Machine-learning estimates, not calculations

estimated HSE06 predicts that a single Ga atom replacing O adjacent to one Zr atom in place of a host In atom in bixbyite In2O3 (remark: shallow levels aren't counted) has a +6/+4 ionization level above the VBM of 1.07 eV.